Estimates for ideal, clean interfaces

surrogate r2SCAN+rVV10 run on Cr(110) on TiSi(110) (FeB structure) (remark: this method has passed no lab check, and failed one on pairs that react) finished: work of interfacial separation per unit area = 3.57 J/m²